Learned estimates of DFT results for materials that may not exist (not calculations)

[ML-r2SCAN+rVV10 with HSE06 band edges] 1T-TaS2/ML Bi2Se3 junction (remark: this method failed a lab check): Schottky barrier Φ_n = -0.2 eV
[ML-r2SCAN+rVV10 with HSE06 band edges] monolayer GaS on IrTe2 (remark: this method failed a lab check): Schottky barrier Φ_n = 1.3 eV
[ML-r2SCAN+rVV10 with HSE06 band edges] Sn (101)/ML BiOBr junction (remark: this method failed a lab check): Schottky barrier Φ_n = -0.4 eV
[ML-r2SCAN+rVV10 with HSE06 band edges] Mg (0001)/ML MoS2 junction (remark: this method failed a lab check): Schottky barrier Φ_n = 0.4 eV